LaMg2ZnCo9 (space group P-3m1) was studied in ML-r²SCAN, where its sunlight absorbed by an opaque piece equals 35.1 %.

Within ML-r²SCAN, YCoPd₂B (space group P4/mmm, #123) is found to have a sunlight absorbed by an opaque piece of 47.6 %.

Within ML-r²SCAN, Y₄InSbO (space group Cmcm, #63) is found to have a sunlight absorbed by an opaque piece of 52.8 %.

Sc₃Ru₄Zn (space group Cm, #8) was studied in ML-r²SCAN, where its sunlight absorbed by an opaque piece equals 38.0 %.

Sr₆Ta₃Au₂C₄Se₃ (space group C2/m, #12) was studied in ML-r²SCAN, where its sunlight absorbed by an opaque piece equals 63.4 %.

Hf₃Ru₄In (space group P6₃mc, #186) was studied in ML-r²SCAN, where its sunlight absorbed by an opaque piece equals 47.8 %.

Within ML-r²SCAN, Sr₂P₃In (space group Imm2, #44) is found to have a sunlight absorbed by an opaque piece of 67.6 %.

Within ML-r²SCAN, TiPd₅Si (space group P4/mmm, #123) is found to have a sunlight absorbed by an opaque piece of 40.5 %.

Within ML-r²SCAN, SrRh₃ZnSi (space group P6̄m2, #187) is found to have a sunlight absorbed by an opaque piece of 36.9 %.

Within ML-r²SCAN, SrMg₅ (space group P6̄2m, #189) is found to have a sunlight absorbed by an opaque piece of 19.4 %.

Within ML-r²SCAN, Ca3Mg3Rh2Zn (space group P-62m) is found to have a sunlight absorbed by an opaque piece of 32.7 %.

Within ML-r²SCAN, TaRhAs (space group Pnma, #62) is found to have a sunlight absorbed by an opaque piece of 47.2 %.

K6AlSn (space group Pm-3) was studied in ML-r²SCAN, where its sunlight absorbed by an opaque piece equals 47.8 %.

Lu2Pt3Al4Ga (space group P-4m2) was studied in ML-r²SCAN, where its sunlight absorbed by an opaque piece equals 34.8 %.

Within ML-r²SCAN, NiPd₄Pt₄ (space group P3₁21, #152) is found to have a sunlight absorbed by an opaque piece of 24.7 %.

Sc₅Co₄Ni (space group P4/mmm, #123) was studied in ML-r²SCAN, where its sunlight absorbed by an opaque piece equals 48.6 %.

Within ML-r²SCAN, Sn₂AgAl (space group P4/mmm, #123) is found to have a sunlight absorbed by an opaque piece of 17.7 %.

Within ML-r²SCAN, LaCuIn₅ (space group P4/mmm, #123) is found to have a sunlight absorbed by an opaque piece of 27.4 %.

Within ML-r²SCAN+rVV10, Sr₄S₂Bi₅ (space group P2/m, #10) is found to have a sunlight absorbed by an opaque piece of 44.4 %.

Within ML-r²SCAN+rVV10, Ca₃Sn (space group Cmcm, #63) is found to have a sunlight absorbed by an opaque piece of 49.6 %.

Ca₃Pd₈Ga₃ (space group C2/m, #12) was studied in ML-r²SCAN, where its sunlight absorbed by an opaque piece equals 38.2 %.

Within ML-r²SCAN, SeAs (space group P6̄m2, #187) is found to have a sunlight absorbed by an opaque piece of 43.0 %.

Within ML-r²SCAN, Os₄Ni₅ (space group I4/mmm, #139) is found to have a sunlight absorbed by an opaque piece of 26.6 %.

LaCdZrZn₂ (space group Imm2, #44) was studied in ML-r²SCAN, where its sunlight absorbed by an opaque piece equals 40.8 %.

Sc2CrCu (space group P4/mmm) was studied in ML-r²SCAN, where its sunlight absorbed by an opaque piece equals 46.0 %.

Within ML-r²SCAN, MgPdRh₄Ga₂ (space group P4/mmm, #123) is found to have a sunlight absorbed by an opaque piece of 40.0 %.

LaAgZn₁₀ (space group C2/m, #12) was studied in ML-r²SCAN, where its sunlight absorbed by an opaque piece equals 31.0 %.

TbRhSb (space group Pnma, #62) was studied in ML-r²SCAN, where its sunlight absorbed by an opaque piece equals 53.3 %.

Th₃ScRe₃Mo₄O₅ (space group Pmmn, #59) was studied in ML-r²SCAN, where its sunlight absorbed by an opaque piece equals 52.7 %.

Within ML-r²SCAN, Ho₂₆Ir₂₇Cu (space group Pm3̄m, #221) is found to have a sunlight absorbed by an opaque piece of 36.3 %.

Cu₂PtGa (space group P2₁/m, #11) was studied in ML-r²SCAN, where its sunlight absorbed by an opaque piece equals 32.5 %.

Within ML-r²SCAN, Pd₄Ni₅Au (space group P4/mmm, #123) is found to have a sunlight absorbed by an opaque piece of 26.9 %.